Q: What does ML-HSE06 give for monoclinic CaHfNb2O8 in #15?
A: The optical dielectric constant is 4.20.

Q: What does ML-r²SCAN and r²SCAN+rVV10 give for monoclinic Si7Ag16Hg7Te21Pt3S11 in #8?
A: The optical dielectric constant is 10.9.

Task: estimate the ML-HSE06 result for tetragonal Al2SSe2 in #109.
Answer: optical dielectric constant 4.36

Q: What does ML-r²SCAN+rVV10 and HSE06 give for KVSe2 in Fddd?
A: The optical dielectric constant is 5.45.

Q: What does ML-r²SCAN give for orthorhombic CsNaSrI3Br in #36?
A: The ion-clamped dielectric constant (r²SCAN) is 2.96.

Q: What does ML-HSE06 give for monoclinic MgZnCuF8 in #14?
A: The optical dielectric constant is 3.32.

Q: What does ML-r²SCAN give for orthorhombic Y3AuO6 in #65?
A: The ion-clamped dielectric constant (r²SCAN) is 4.73.

Q: What does ML-HSE06 give for monoclinic Rb2Cr3O10 in #15?
A: The optical dielectric constant is 2.86.

Task: estimate the ML-r²SCAN and HSE06 result for monoclinic NaGdW2O8 in #15.
Answer: optical dielectric constant 3.92

Task: estimate the ML-HSE06 result for orthorhombic AgBiSiS4 in #74.
Answer: optical dielectric constant 8.2

Q: What does ML-HSE06 give for orthorhombic Ca2Mg2(CCl2)Cl2 in #62?
A: The optical dielectric constant is 3.58.

Task: estimate the ML-r²SCAN and HSE06 result for tetragonal EuHCl in #129.
Answer: optical dielectric constant 3.98

Q: What does ML-HSE06 give for LiY2OsSe6 in P21/c?
A: The optical dielectric constant is 10.3.

Q: What does ML-HSE06 give for monoclinic NaVO3 in #8?
A: The optical dielectric constant is 3.47.

Q: What does ML-r²SCAN give for orthorhombic KLa2HO3 in #71?
A: The optical dielectric constant is 3.83.

Q: What does ML-HSE06, on the structure from r²SCAN+U give for monoclinic Zn2VO4 in #12?
A: The optical dielectric constant is 4.88.

Q: What does ML-r²SCAN and r²SCAN+rVV10 give for orthorhombic Ag2B4PS9 in #19?
A: The optical dielectric constant is 5.64.

Task: estimate the ML-r²SCAN result for rhombohedral VNi3AgGeO12 in #166.
Answer: optical dielectric constant 10.6

Task: estimate the ML-r²SCAN result for orthorhombic Sr3AsN in #62.
Answer: optical dielectric constant 7.15

Q: What does ML-HSE06 give for Ni3In2O6 in C2/m?
A: The optical dielectric constant is 4.37.

Q: What does ML-r²SCAN give for Sn2GeBi2O9 in P-3?
A: The optical dielectric constant is 4.68.

Task: estimate the ML-r²SCAN result for monoclinic Ba2Sr6Pa4As3P9 in #15.
Answer: ion-clamped dielectric constant (r²SCAN) 10.6

Q: What does ML-r²SCAN give for BaSr7Ta32O88 in P312?
A: The optical dielectric constant is 4.07.

Q: What does ML-r²SCAN give for monoclinic Ba2MnP2 in #5?
A: The ion-clamped dielectric constant (r²SCAN) is 9.2.

Q: What does ML-r²SCAN give for monoclinic Ag2Ti4O9 in #12?
A: The ion-clamped dielectric constant (r²SCAN) is 5.25.

Task: estimate the ML-r²SCAN result for triclinic Al2Zn4HgSe8 in #2.
Answer: ion-clamped dielectric constant (r²SCAN) 6.36

Q: What does ML-HSE06 give for triclinic La10Ti5Ni5S18O12 in #1?
A: The optical dielectric constant is 6.93.

Task: estimate the ML-r²SCAN and r²SCAN+rVV10 result for cubic KSrSb in #216.
Answer: optical dielectric constant 5.38

Q: What does ML-HSE06 give for cubic ScI3 in #218?
A: The optical dielectric constant is 4.63.

Task: estimate the ML-PBEsol+U result for triclinic Ni2HfO5 in #2.
Answer: optical dielectric constant 9.4

Q: What does ML-HSE06 give for monoclinic H35C30S6N5 in #14?
A: The optical dielectric constant is 3.00.

Task: estimate the ML-HSE06 result for monoclinic RbV3O8 in #11.
Answer: optical dielectric constant 3.84